Approximate values from a learned model for known or invented materials:

Pb₅TeO₈ (P2₁/c)
functional: ML-r²SCAN
E_f: -1.2 eV atom⁻¹

film of ZnSnAs₂(101) [I-42d] on Si(111) [Fd-3m]
functional: ML-r2SCAN+rVV10
remark: this method failed a lab check
work of separation (WoS): 1.8 J m-2